Machine-learning estimates, not calculations

Compound	Symmetry	System	Method	Remark	Result
4H-SiC	-	As on C's site next to a vacancy of C	ML-predicted HSE06	shallow levels aren't counted	transition level above valence band (0/-1) 2.29 eV
2H-AlN	-	substitutional Li on the Al sublattice next to an extra, interstitial Cl atom	surrogate HSE06	shallow levels aren't counted	0/-1 ionization level above the VBM 1.49 eV
polar orthorhombic HfO2	-	nearest-neighbour pair of one Ni atom in an interstitial position and the Ni interstitial	ML-predicted HSE06	shallow levels aren't counted	+1/0 level relative to the VBM 3.18 eV
cubic BN	-	Zr occupying one B site adjacent to C at a site normally held by N	ML-estimated HSE06	shallow levels aren't counted	location of ε(+1/0) above the valence band edge 0.48 eV
β-Ga2O3	-	nearest-neighbor pair of a Cu interstitial and a Si_Ga substitution	ML-predicted HSE06	shallow levels aren't counted	ε(+2/0) above the valence band maximum 3.7 eV
bixbyite In2O3	Ia-3	nearest-neighbor pair of S substituting for O and Re on the In site	ML-HSE06	shallow levels aren't counted	energy of the +6/+4 transition above the valence band top 0.57 eV